Calculated results with some random noise added

formula	symmetry	system	functional	remark	result
beta-Si$_3$N$_4$	P6$_3$/m, hexagonal	nearest-neighbor Ti$_{\mathrm{Si}}$–V$_{\mathrm{N}}$ pair	approximate HSE06	-	binding energy (positive if they attract) (Ti_Si(0) + v_N(0) → Ti_Si–v_N(0)) 2.09 eV
4H-SiC	P63mc	F on C's site next to a vacancy of C	approximate HSE06	-	binding energy (positive if they attract) (F_C(+1) + v_C(-1) → F_C–v_C(0)) 2.26 eV
wurtzite BeO	-	nearest-neighbor Li$_{\mathrm{Be}}$–V$_{\mathrm{Be}}$ pair	approximate HSE06	Li_Be–v_Be can rearrange into a lower defect	binding energy (positive if they attract) (between neutral defects) 0.62 eV
wurtzite GaN	P63mc	Si on Ga's site next to Si on Ga's site	approximate HSE06	-	binding energy (positive if they attract) (Si_Ga(+1) + Si_Ga(+1) → Si_Ga–Si_Ga(+2)) -0.86 eV
c-Si	-	nearest-neighbor C$_{\mathrm{i}}$–H$_{\mathrm{i}}$ pair	approximate HSE06	-	binding energy (positive if they attract) (C_i(0) + H_i(+1) → C_i–H_i(+1)) 2.2 eV
monoclinic HfO2	P21/c	C on O's site next to Nb on Hf's site	approximate HSE06	C_O–Nb_Hf(+7) may not be converged; C_O–Nb_Hf(+5) may not be converged	transition level above valence band (+7/+5) 1.56 eV
wurtzite AlN	-	nearest-neighbor C$_{\mathrm{N}}$–H$_{\mathrm{i}}$ pair	approximate HSE06	C_N–H_i(+4) may not be converged; C_N(+5) may not be converged	binding energy (positive if they attract) (Fermi level at the valence band's top) 0.25 eV
alpha-quartz SiO2	P3221	Mg on Si's site next to N on O's site	approximate HSE06	Mg_Si–N_O can rearrange into a lower defect	binding energy (positive if they attract) (Mg_Si(-1) + N_O(0) → Mg_Si–N_O(-1)) 1.34 eV
BN	F$\bar{4}$3m, cubic	nearest-neighbor O$_{\mathrm{N}}$–O$_{\mathrm{N}}$ pair	approximate HSE06	-	binding energy (positive if they attract) (O_N(-1) + O_N(+1) → O_N–O_N(0)) 2.25 eV
zincblende GaAs	F$\bar{4}$3m, cubic	nearest-neighbor Cu$_{\mathrm{Ga}}$–Mg$_{\mathrm{Ga}}$ pair	approximate HSE06	-	binding energy (positive if they attract) (Cu_Ga(-2) + Mg_Ga(-1) → Cu_Ga–Mg_Ga(-3)) -0.47 eV
α-Al$_2$O$_3$	R$\bar{3}$c, rhombohedral	nearest-neighbor La$_{\mathrm{Al}}$–Si$_{\mathrm{Al}}$ pair	approximate HSE06	-	binding energy (positive if they attract) (La_Al(+1) + Si_Al(+1) → La_Al–Si_Al(+2)) 0.24 eV
hexagonal GeO$_2$	-	nearest-neighbor N$_{\mathrm{O}}$–V$_{\mathrm{O}}$ pair	approximate HSE06	N_O–v_O(-1) has rearranged away from the named sites	binding energy (positive if they attract) (N_O(-1) + v_O(0) → N_O–v_O(-1)) 0.58 eV
bixbyite In2O3	Ia-3	Ga on In's site next to interstitial O	approximate HSE06	-	binding energy (positive if they attract) (between neutral defects) 0.2 eV
ZrHfO$_4$	Pc, monoclinic	F$_{\mathrm{O}}$, alloy with ordered site occupancy	approximate HSE06	-	transition level above valence band (+1/0) 5.29 eV
ZnGaInO$_4$	P2/m, monoclinic	nearest-neighbor W$_{\mathrm{In}}$–O$_{\mathrm{i}}$ pair, alloy with ordered site occupancy	approximate HSE06	W_In(+3) may not be converged	binding energy (positive if they attract) (Fermi level at mid-gap) 0.44 eV
SnO	P4/nmm, tetragonal	interstitial Cl (Cl$_{\mathrm{i}}$) diffusion, tetragonal, singly negative	approximate HSE06	-	migration barrier (within the (0 0 1) plane) 0.17 eV
ZrSiO4	I41/amd	N on O's site next to P on Si's site	approximate HSE06	-	binding energy (positive if they attract) (N_O(-1) + P_Si(+1) → N_O–P_Si(0)) 1.08 eV
wurtzite ZnO	-	nearest-neighbor Cl$_{\mathrm{O}}$–Cl$_{\mathrm{O}}$ pair	approximate HSE06	-	binding energy (positive if they attract) (between neutral defects) 0.29 eV
Cu$_2$O	Pn$\bar{3}$m, cubic	interstitial Ge (Ge$_{\mathrm{i}}$) diffusion, cuprite, doubly positive	approximate r2SCAN	-	migration barrier (in all three dimensions) 0.13 eV
CuAu-I ordered GaInAs$_2$	P$\bar{4}$m2, tetragonal	V$_{\mathrm{Ga}}$, alloy with ordered site occupancy	approximate HSE06	v_Ga can rearrange into a lower defect	transition level above valence band (-1/-2) 0.78 eV
monoclinic ZrO$_2$	P2$_1$/c, monoclinic	nearest-neighbor Nb$_{\mathrm{Zr}}$–Sr$_{\mathrm{Zr}}$ pair	approximate HSE06	-	binding energy (positive if they attract) (Fermi level at the conduction band's bottom) -0.15 eV
TaN	P$\bar{6}$m2, hexagonal	migration of the Ag$_{\mathrm{Ta}}$–V$_{\mathrm{Ta}}$ pair, WC-type	approximate r2SCAN	-	migration barrier (within the (0 0 1) plane) 3.25 eV
hexagonal La2O3	P-3m1	Hf on La's site next to Zr on La's site	approximate HSE06	a level of Hf_La–Zr_La(-1) may be missing	transition level above valence band (0/-1) 4.82 eV
cubic Sc$_2$O$_3$	-	nearest-neighbor Al$_{\mathrm{Sc}}$–F$_{\mathrm{O}}$ pair	approximate HSE06	-	binding energy (positive if they attract) (Al_Sc(0) + F_O(+1) → Al_Sc–F_O(+1)) -0.1 eV